Rough figures, taken from calculations and perturbed at random

monoclinic hafnium oxide in P21/c, monoclinic, defect pair of F incorporated on the O sublattice and Zr incorporated on the Hf sublattice (F_O–Zr_Hf) by approximate hybrid DFT (HSE06) => (+/0) donor level above the valence band 5.91 eV
wurtzite GaN in P63mc, F on N's site next to S on N's site by approximate hybrid DFT (HSE06) => association energy for (F_N-S_N)^{•} formed from F_N^{×} + S_N^{•} (positive if bound) 0.91 eV